Machine-learning estimates for known or invented materials (not calculations):

## Au1 In3 Sr2 (Fmmm, #69), Sr_In + In_Sr antisite pair, charge: 0
ML-r²SCAN results
energy to exchange two nearby atoms: 1.90 eV

## Ba2 Mn1 Se2 Te1 (Pnma, #62)
ML-HSE06 results
electronic permittivity: 5.58

## amorphous AlBSiON (18.8 at.% Al, 18 at.% B, 6 at.% Si, 37.2 at.% O and 20 at.% N)
ML-r2SCAN+rVV10 results
remark: a learned potential made the glass
Young's modulus: 128 GPa

## C2 Fe1 O7 Sb2 (R32, #155), K atom occupying a Fe lattice site (K_Fe)
ML-DD-RSH-CAM results
remark: further charges may be stable
transition level above valence band (0/-1): 2.22 eV

## SrTiO3/La0.5Y0.5Al0.75Ga0.25O3 on SrTiO3(001)
an ML model of a dielectric-dependent hybrid + spin-orbit coupling results
remark: this method failed a lab check
electron barrier from the first layer into the second: 2.97 eV

## Ga0.8125In0.1875As/Al0.5625In0.4375As interface, (001) orientation, at the in-plane lattice constant of InAs
ML-HSE06 + spin-orbit coupling results
remark: this method failed a lab check
hole barrier from the first layer into the second: 0.40 eV

## Ca2La2O5 (Pnma), (001) surface
ML-r²SCAN results
ionization energy: 4.63 eV

## Cu1 Li1 Ra1 Se2 (R3, #146)
ML-r²SCAN results
hole mass: 1.13 m_e

## Au1 Rb1 Te3 Ti1 (Cm, #8)
ML-r2SCAN+rVV10 results
energy of formation: -0.78 eV/atom

## interface between Ir2Si and SiGe(001)
ML-r2SCAN with HSE06 band edges results
remark: this method failed a lab check
electron barrier: 0.81 eV

## Ge2 H4 K1 Si1 (P2_1, #4)
ML-r2SCAN+rVV10 results
mean electron mass: 0.42 m_e

## Fe1 Te6 V3(11-26) surface (R-3, #148)
ML-r2SCAN+rVV10 results
work function: 4.95 eV

## Ge1 O5 Y2 (C2/c, #15), neutral Ge vacancy (V_Ge), at the Ge-rich extreme
ML-r²SCAN results
defect formation energy: 9.61 eV

## Au5 S6 Sn1 Y1 (P-1, #2)
ML-r2SCAN+rVV10 results
shear modulus: 12.3 GPa

## As1 Bi3 Sn4(102) surface (I-42m, #121)
ML-r²SCAN results
surface energy: 0.34 J/m2

## Ba2 Bi4 Ge1 S10 (P4_2/mbc, #135)
ML-r2SCAN+rVV10 results
bulk modulus: 41.2 GPa